Estimates from a network trained on simulations for known or invented materials (not simulated directly).

Si23.1Al10.2Ti1.8O65 glass
functional: ML-HSE06
remark: a learned potential made the glass
estimated bandgap with tail states: 4.78 eV

Si16.2Al10.8La5Ti4O64 glass
functional: ML-HSE06
remark: a learned potential made the glass
estimated bandgap with tail states: 4.77 eV